ML-r²SCAN+rVV10 gives Bi4SeS5 [C2/m] (remark: without LO-TO splitting) a highest-frequency Γ mode without LO–TO splitting of 274 cm⁻¹.

ML-HSE06 gives RaSrMgTeO₆ [F4̄3m] (remark: without LO-TO splitting) a highest-frequency Γ mode without LO–TO splitting of 758 cm⁻¹.

ML-r²SCAN predicts that Y₄NbBO₁₀ [C2/c] (remark: without LO-TO splitting) has a highest-frequency Γ mode without LO–TO splitting of 1095 cm⁻¹.

ML-r²SCAN+rVV10 predicts that MgHg₂Cd₂Te₅ [Cm] (remark: without LO-TO splitting) has a highest-frequency Γ mode without LO–TO splitting of 258 cm⁻¹.

ML-r²SCAN predicts that K₂GdCrCu₄F₁₆ [I422] (remark: without LO-TO splitting) has a highest-frequency Γ mode without LO–TO splitting of 578 cm⁻¹.

ML-r²SCAN gives Zn4InBO7 [P63/mmc] (remark: without LO-TO splitting) a highest-frequency Γ mode without LO–TO splitting of 1086 cm⁻¹.

ML-r²SCAN gives Ca3AgSbO6 [R-3c] (remark: without LO-TO splitting) a highest-frequency Γ mode without LO–TO splitting of 679 cm⁻¹.

ML-r²SCAN+U+rVV10 predicts that KCuMnBr5 [C2/c] (remark: without LO-TO splitting) has a highest-frequency Γ mode without LO–TO splitting of 240 cm⁻¹.

ML-r²SCAN predicts that FrZn₂HP₂O₈ [Cmce] (remark: without LO-TO splitting) has a highest-frequency Γ mode without LO–TO splitting of 2054 cm⁻¹.

ML-r²SCAN predicts that YAg3S3 [P-31m] (remark: without LO-TO splitting) has a highest-frequency Γ mode without LO–TO splitting of 302 cm⁻¹.

ML-r²SCAN+rVV10 predicts that MgN₂Cl₂ [C2/m] (remark: without LO-TO splitting) has a highest-frequency Γ mode without LO–TO splitting of 2389 cm⁻¹.

ML-r²SCAN predicts that LaCuSeS [P3m1] (remark: without LO-TO splitting) has a highest-frequency Γ mode without LO–TO splitting of 286 cm⁻¹.

ML-r²SCAN+rVV10 predicts that Cs2NpCd6Te4Br10 [I213] (remark: without LO-TO splitting) has a highest-frequency Γ mode without LO–TO splitting of 203 cm⁻¹.

ML-r²SCAN gives Fr₃BaSi₃S₁₁ [I4̄] (remark: without LO-TO splitting) a highest-frequency Γ mode without LO–TO splitting of 611 cm⁻¹.

ML-r²SCAN predicts that ordered Zn₀.₅Cd₀.₅S [P1̄] (remark: without LO-TO splitting) has a highest-frequency Γ mode without LO–TO splitting of 326 cm⁻¹.

ML-r²SCAN gives EuZrS₃ [Pnma] (remark: without LO-TO splitting) a highest-frequency Γ mode without LO–TO splitting of 379 cm⁻¹.